These calculated values have been blurred a little, so none is exact

At the approximate HSE06 level, the interstitial F atom carrying total charge +1 in HfO2 (space group P21/c) (monoclinic) (remark: The r2SCAN search in 96 sites also met a path whose top is at only about 1.8 eV; At the highest saddle the closed shell isn't the lowest electronic state; If the spin changes on the way, to 2 unpaired electrons, the barrier in r2SCAN could be as low as 1.86 eV; If the spin changes on the way, to 2 unpaired electrons, the barrier in HSE06 could be as low as 2.31 eV) shows a long-range migration barrier (within the (1 0 0) plane) of 2.89 eV.